| Crystal | Theory | Remark | Work of separation [J/m^2] |
|---|---|---|---|
| Ta(110) on SnO2(110) (rutile structure) | ML-r2SCAN+rVV10 | this method failed a lab check | 3.52 |